Estimated by a model fitted to DFT

## 4H-SiC (space group P6<sub>3</sub>mc, No. 186), substitutional molybdenum on the carbon site neighboring oxygen at an interstitial site
ML-estimated HSE06 results
E<sub>bind</sub> (Mo<sub>C</sub><sup>•</sup> + O<sub>i</sub>′′ -> (Mo<sub>C</sub>-O<sub>i</sub>)′, energy released on pairing): 2.1 eV

## zincblende BN, substitutional silver on the boron site neighboring hydrogen at an interstitial site
ML-predicted HSE06 results
remark: shallow levels aren't counted
(−/0) level's depth below the conduction band minimum: 4.17 eV

## wurtzite GaN (space group P63mc), C on N's site next to Re on Ga's site
ML-estimated HSE06 results
E<sub>bind</sub> (C<sub>N</sub>′ + Re<sub>Ga</sub><sup>•</sup> -> (C<sub>N</sub>-Re<sub>Ga</sub>)<sup>×</sup>, energy released on pairing): 1.03 eV

## α-Al<sub>2</sub>O<sub>3</sub>, substitutional beryllium on the aluminum site neighboring substitutional fluorine on the oxygen site
surrogate HSE06 results
E<sub>bind</sub> (neutral pair from neutral constituents, energy released on pairing): 7.89 eV

## CuAu-I ordered In<sub>0.5</sub>Ga<sub>0.5</sub>As, substitutional phosphorus on the arsenic site neighboring substitutional silicon on the gallium site, alloy with ordered site occupancy
ML-estimated HSE06 results
E<sub>bind</sub> (neutral pair from neutral constituents, energy released on pairing): -0.01 eV

## monoclinic Ga<sub>2</sub>O<sub>3</sub>, substitutional nitrogen on the oxygen site neighboring substitutional tin on the gallium site
surrogate HSE06 results
remark: shallow levels aren't counted
(2+/5+) level relative to the valence band maximum: 0.55 eV

## GeO2 (space group P3121), H migration by the interstitial mechanism, α-quartz, charge -1
ML-HSE06 results
migration barrier: 0.66 eV

## ceria (CeO<sub>2</sub>) (space group Fm-3m, No. 225), substitutional strontium on the cerium site neighboring substitutional yttrium on the cerium site
surrogate HSE06 results
E<sub>bind</sub> (Sr<sub>Ce</sub><sup>×</sup> + Y<sub>Ce</sub><sup>×</sup> -> (Sr<sub>Ce</sub>-Y<sub>Ce</sub>)<sup>×</sup>, energy released on pairing): 0.86 eV

## Si3N4 (space group P63/m), I migration by the vacancy mechanism, β-phase, on N's site, paired with a vacancy of N, charge +1
ML-r2SCAN results
migration barrier: 5.04 eV

## orthorhombic Si<sub>2</sub>N<sub>2</sub>O (space group Cmc2<sub>1</sub>, No. 36), Cu<sub>i</sub> migration, q=+2
ML-r2SCAN results
migration barrier: 0.39 eV

## HfO2 (space group Pca21), Ca on Hf's site next to S on O's site
ML-estimated HSE06 results
E<sub>bind</sub> (Ca<sub>Hf</sub>′′ + S<sub>O</sub><sup>••••</sup> -> (Ca<sub>Hf</sub>-S<sub>O</sub>)<sup>••</sup>, energy released on pairing): 2.32 eV

## C (space group Fd-3m), Si on C's site next to interstitial Mn
estimated HSE06 results
E<sub>bind</sub> (Si<sub>C</sub><sup>×</sup> + Mn<sub>i</sub>′ -> (Si<sub>C</sub>-Mn<sub>i</sub>)′, energy released on pairing): 0.88 eV

## α-quartz SiO<sub>2</sub>, substitutional rhenium on the silicon site neighboring beryllium at an interstitial site
ML-HSE06 results
E<sub>bind</sub> (Re<sub>Si</sub>′ + Be<sub>i</sub><sup>×</sup> -> (Re<sub>Si</sub>-Be<sub>i</sub>)′, energy released on pairing): 1.31 eV

## cubic In<sub>2</sub>O<sub>3</sub>, substitutional beryllium on the indium site neighboring substitutional silicon on the indium site
surrogate HSE06 results
E<sub>bind</sub> (Fermi level at the host's own trapped hole's level, energy released on pairing): 0.76 eV

## GaSb (space group F-43m), Be migration by the interstitial mechanism, zinc-blende, charge +2
ML-r2SCAN results
migration barrier: 0.5 eV

## ZnO, beryllium at an interstitial site neighboring hydrogen at an interstitial site
ML-HSE06 results
remark: shallow levels aren't counted
(+/3+) level relative to the valence band maximum: 2.25 eV

## Si, cobalt at an interstitial site neighboring nitrogen at an interstitial site
ML-predicted HSE06 results
E<sub>bind</sub> (E<sub>F</sub> = E<sub>v</sub> + E<sub>g</sub>/2, energy released on pairing): 1.27 eV

## GaAs, arsenic vacancy neighboring chromium at an interstitial site
ML-estimated HSE06 results
E<sub>bind</sub> (V<sub>As</sub><sup>•</sup> + Cr<sub>i</sub><sup>•</sup> -> (V<sub>As</sub>-Cr<sub>i</sub>)<sup>••</sup>, energy released on pairing): 0.87 eV

## zincblende Si<sub>0.5</sub>Ge<sub>0.5</sub>, substitutional aluminum on the silicon site neighboring substitutional platinum on the silicon site, alloy with ordered site occupancy
surrogate HSE06 results
remark: shallow levels aren't counted
(−/0) level relative to the valence band maximum: 0.37 eV

## GaP, Ru<sub>i</sub> migration, q=0
ML-predicted r2SCAN results
migration barrier: 0.98 eV

## molybdenite (MoS<sub>2</sub>) (space group P6<sub>3</sub>/mmc, No. 194), substitutional rhenium on the molybdenum site neighboring substitutional scandium on the molybdenum site
ML-estimated HSE06 results
E<sub>bind</sub> (neutral pair from neutral constituents, energy released on pairing): 1.49 eV

## cuprite (Cu<sub>2</sub>O), substitutional bromine on the oxygen site neighboring substitutional rhenium on the copper site
estimated HSE06 results
E<sub>bind</sub> (Br<sub>O</sub><sup>×</sup> + Re<sub>Cu</sub><sup>•</sup> -> (Br<sub>O</sub>-Re<sub>Cu</sub>)<sup>•</sup>, energy released on pairing): 1.18 eV

## tetragonal SrTiO<sub>3</sub>, substitutional lithium on the strontium site neighboring substitutional molybdenum on the strontium site
ML-HSE06 results
E<sub>bind</sub> (Li<sub>Sr</sub><sup>×</sup> + Mo<sub>Sr</sub><sup>••••</sup> -> (Li<sub>Sr</sub>-Mo<sub>Sr</sub>)<sup>••••</sup>, energy released on pairing): 0.13 eV

## A-La<sub>2</sub>O<sub>3</sub>, substitutional zinc on the lanthanum site neighboring nickel at an interstitial site
ML-HSE06 results
E<sub>bind</sub> (Zn<sub>La</sub>′ + Ni<sub>i</sub><sup>×</sup> -> (Zn<sub>La</sub>-Ni<sub>i</sub>)′, energy released on pairing): 0.96 eV

## α-SnO, substitutional potassium on the tin site neighboring substitutional silicon on the tin site
ML-HSE06 results
remark: shallow levels aren't counted
(−/0) level relative to the valence band maximum: 0.12 eV

## CdTe (space group F-43m), Si migration by the interstitial mechanism, zinc-blende, charge +4
ML-estimated r2SCAN results
migration barrier: 1.4 eV

## CaF2 (space group Fm-3m), Li on Ca's site next to interstitial N
estimated HSE06 results
remark: shallow levels aren't counted
(2−/−) level relative to the valence band maximum: 5.14 eV

## Ge, diffusion of germanium-site titanium via germanium vacancies, q=-2
ML-estimated r2SCAN results
migration barrier: 1.34 eV

## fluorite-type NiSi<sub>2</sub> (space group Fm-3m, No. 225), diffusion of silicon-site manganese via silicon vacancies
ML-predicted r2SCAN results
migration barrier: 1.79 eV

## rocksalt TaC (space group Fm-3m, No. 225), diffusion of tantalum-site zirconium via tantalum vacancies
ML-estimated r2SCAN results
migration barrier: 5.11 eV

## ZnSe, Re<sub>i</sub> migration, q=+3
ML-estimated HSE06 results
migration barrier: 1.36 eV

## AlN, substitutional gallium on the nitrogen site neighboring an aluminum vacancy
ML-HSE06 results
E<sub>bind</sub> (neutral pair from neutral constituents, energy released on pairing): 6.32 eV